Neural-network predictions for possibly hypothetical materials:

Q: What does ML-r²SCAN give for W₂MnSi₂ [Immm, no. 71]?
A: The plasma frequency is 3.22 eV.

Q: What does ML-r2SCAN+rVV10 give for LaYInS [R3m, no. 160]?
A: The plasma frequency is 3.13 eV.

Q: What does ML-r²SCAN give for Co4AlGe3 [R3]?
A: The plasma frequency is 2.58 eV.

Task: estimate the ML-r²SCAN result for Rh₄CuZn₅ [P4/mmm, no. 123].
Answer: plasma frequency 5.73 eV

Q: What does ML-r²SCAN give for Ta₂NbRh₃ [Pmma, no. 51]?
A: The plasma frequency is 5.14 eV.

Task: estimate the ML-r²SCAN result for Pd₅Au [C2/m, no. 12].
Answer: plasma frequency 5.61 eV

Q: What does ML-r²SCAN give for Hf₂Zr₂TiNbZn₃ [C2, no. 5]?
A: The plasma frequency is 2.26 eV.

Q: What does ML-r²SCAN give for Ti9Zn4Ni10Pt2 [P4/mmm]?
A: The plasma frequency is 2.97 eV.

Q: What does ML-r²SCAN give for ScAu₄Zn₆ [P6̄m2, no. 187]?
A: The plasma frequency is 5.38 eV.

Q: What does ML-r²SCAN give for Ti₃Rh₂IrGa₃ [P6̄2m, no. 189]?
A: The plasma frequency is 1.83 eV.

Q: What does ML-r²SCAN give for HfRh₂Pd [P4/mmm, no. 123]?
A: The plasma frequency is 5.51 eV.

Task: estimate the ML-r²SCAN result for Sr3Ca2Sn3Ge3Pt4Au4 [P3m1].
Answer: plasma frequency 4.15 eV

Q: What does ML-r²SCAN give for BaNb2Pd9 [R-3m]?
A: The plasma frequency is 2.61 eV.

Q: What does ML-r²SCAN give for YCoSi3 [Cmmm]?
A: The plasma frequency is 3.76 eV.

Task: estimate the ML-r²SCAN result for Zn₆Ni₉Hg₅Pt₅ [I4/m, no. 87].
Answer: plasma frequency 3.96 eV

Task: estimate the ML-r²SCAN result for Sc₂NiZnGa₄ [Amm2, no. 38].
Answer: plasma frequency 3.55 eV

Task: estimate the ML-r²SCAN result for AcNiIrInGa [P4/nmm, no. 129].
Answer: plasma frequency 3.89 eV

Task: estimate the ML-r²SCAN result for Ta₁₅Mn₁₆Nb₃GaGe₅ [R3, no. 146].
Answer: plasma frequency 1.49 eV

Task: estimate the ML-r²SCAN result for SrCa6Y28Mg18Ag8 [Cmmm].
Answer: plasma frequency 1.85 eV

Q: What does ML-r²SCAN give for LaAu11Sn [C2/m]?
A: The plasma frequency is 4.36 eV.

Task: estimate the ML-r²SCAN result for TeCrSb₂ [P3̄m1, no. 164].
Answer: plasma frequency 3.31 eV

Task: estimate the ML-r2SCAN, from the Fermi surface result for Sr₄Hf₃GeN₂ [P4̄m2, no. 115].
Answer: mean plasma frequency 2.81 eV

Q: What does ML-r²SCAN give for Nb₄C₃S [P6₃/mmc, no. 194]?
A: The plasma frequency is 3.93 eV.

Task: estimate the ML-r²SCAN result for Mg₁₀Ti₄VSi₃Sb₄ [I4/mcm, no. 140].
Answer: plasma frequency 1.63 eV

Q: What does ML-r²SCAN give for Sr6Ca4Si5Ge2P3Pt30 [R-3m]?
A: The plasma frequency is 2.79 eV.

Task: estimate the ML-r²SCAN result for Sr₂Li₈Nb₄FeP₇ [P6̄m2, no. 187].
Answer: plasma frequency 1.72 eV

Q: What does ML-r²SCAN give for Zn5Ga2Sn [Immm]?
A: The plasma frequency is 8.45 eV.

Task: estimate the ML-r²SCAN result for Cu₈InSb₂ [Pnc2, no. 30].
Answer: plasma frequency 5.18 eV

Task: estimate the ML-r²SCAN result for CuIrNiGe [F-43m].
Answer: plasma frequency 5.50 eV

Q: What does ML-r²SCAN give for YCo₄Al [P6̄m2, no. 187]?
A: The plasma frequency is 4.15 eV.

Task: estimate the ML-r²SCAN result for Mg₃Pd₂Ga₃ [P4̄2m, no. 111].
Answer: plasma frequency 5.54 eV

Q: What does ML-r²SCAN give for CaYZrZn4Ag10 [I4/mmm]?
A: The plasma frequency is 4.21 eV.